Values estimated by a neural network for known or invented materials (not first-principles results)

crystal, space group, case, functional, surface energy [J/m²]
orthorhombic Zn₃Be₂MgLi₁₅As₉, "Cmm2, no. 35", (001) facet, ML-r2SCAN+rVV10, 0.67